# Surrogate-model predictions for real and hypothetical materials (not first-principles results)

When the cubic BaO(100)/tetragonal MgF2(100) interface is calculated with ML-r2SCAN+rVV10, the shortest distance across is 2.8 Å.